{"compound": "film of Re(0001) on YTaO4(010)", "method": "ML-r2SCAN+rVV10 with HSE06 band edges", "n-SBH [eV]": 1.17}
{"compound": "Cu(001) on SiO2(111) (α-cristobalite structure)", "method": "ML-r2SCAN+rVV10 with HSE06 band edges", "n-SBH [eV]": 4.51}